Values estimated by a neural network for known or invented materials

Calculations on the thallium niobium sulfide Tl3NbS4 (P-43m, No. 215) (T = 300 K) with ML-r2SCAN meta-GGA yield an isochoric heat capacity of 1.3 MJ/(m³ K). Calculations on the cobalt copper tin oxide CoCuSn2O6 (C2, No. 5) (T = 300 K) with ML-r2SCAN meta-GGA yield an isochoric heat capacity of 2.8 MJ/(m³ K). With ML-r2SCAN+U+rVV10, we obtain for the gallium vanadium bromide Ga2VBr8 (C2/m, No. 12) (T = 300 K) an isochoric heat capacity of 1.3 MJ/(m³ K). With ML-r2SCAN+rVV10, we obtain for the barium magnesium phosphide Ba2MgP2 (Cmc2_1, No. 36) (T = 300 K) an isochoric heat capacity of 1.3 MJ/(m³ K). Calculations on the sodium calcium cobalt nitride NaCaCoN2 (P-1, No. 2) (T = 300 K) with ML-r2SCAN meta-GGA yield an isochoric heat capacity of 2.3 MJ/(m³ K). With ML-r2SCAN+U, we obtain for the strontium cobalt ruthenium oxide Sr2CoRuO6 (C2/m, No. 12) (T = 300 K) an isochoric heat capacity of 2.8 MJ/(m³ K). Calculations on CrAcOTe2 (P-1, No. 2) (T = 300 K) with ML-r2SCAN meta-GGA yield an isochoric heat capacity of 1.6 MJ/(m³ K). With ML-r2SCAN+U, we obtain for Ni2Mo5O15 (P2/c) (at 300 K) an isochoric heat capacity of 2.6 MJ/(m³ K). With ML-r2SCAN meta-GGA, we obtain for Nb2MnMg6Ho2Eu4O20 (P2_1/c, No. 14) (T = 300 K) an isochoric heat capacity of 2.8 MJ/(m³ K). With ML-r2SCAN meta-GGA, we obtain for Sr2AsN3 (Cmce) (at 300 K) an isochoric heat capacity of 2.1 MJ/(m³ K). Calculations on MnCl2 (R3m) (at 300 K) with ML-r2SCAN+rVV10 yield an isochoric heat capacity of 1.7 MJ/(m³ K). Calculations on Zn2OTe (I-42d, No. 122) (T = 300 K) with ML-r2SCAN meta-GGA yield an isochoric heat capacity of 2.0 MJ/(m³ K). With ML-r2SCAN meta-GGA, we obtain for La2CuPtO6 (C2/m) (at 300 K) an isochoric heat capacity of 2.6 MJ/(m³ K). Calculations on Cu9CdV7Mn3O38 (C2/m, No. 12) (T = 300 K) with ML-r2SCAN+U yield an isochoric heat capacity of 2.6 MJ/(m³ K). Calculations on the strontium gallium ruthenium oxide Sr2GaRuO6 (P2_1/c, No. 14) (T = 300 K) with ML-r2SCAN+U yield an isochoric heat capacity of 2.8 MJ/(m³ K). With ML-r2SCAN+rVV10, we obtain for InZnCaBaP3 (Cc, No. 9) (T = 300 K) an isochoric heat capacity of 1.6 MJ/(m³ K). Calculations on CsC4As3O12 (R3c, No. 161) (T = 300 K) with ML-r2SCAN meta-GGA yield an isochoric heat capacity of 1.6 MJ/(m³ K). With ML-r2SCAN meta-GGA, we obtain for GaTlBaCs6Sb4As8 (I222, No. 23) (T = 300 K) an isochoric heat capacity of 1.1 MJ/(m³ K). Calculations on POSb (C2/m, No. 12) (T = 300 K) with ML-r2SCAN meta-GGA yield an isochoric heat capacity of 1.6 MJ/(m³ K). With ML-r2SCAN+rVV10, we obtain for Na2MnO6H6 (P-3, No. 147) (T = 300 K) an isochoric heat capacity of 2.8 MJ/(m³ K). With ML-r2SCAN meta-GGA, we obtain for Be2ScBSe4 (I-4, No. 82) (T = 300 K) an isochoric heat capacity of 1.8 MJ/(m³ K). With ML-r2SCAN+U, we obtain for Ba3LaCrO6 (R-3c) (at 300 K) an isochoric heat capacity of 2.1 MJ/(m³ K). Calculations on Li2MnSiTe3S (Cm) (at 300 K) with ML-r2SCAN+rVV10 yield an isochoric heat capacity of 1.4 MJ/(m³ K). Calculations on NdFe3Al4O12 (P4/mmm, No. 123) (T = 300 K) with ML-r2SCAN+U yield an isochoric heat capacity of 3.0 MJ/(m³ K).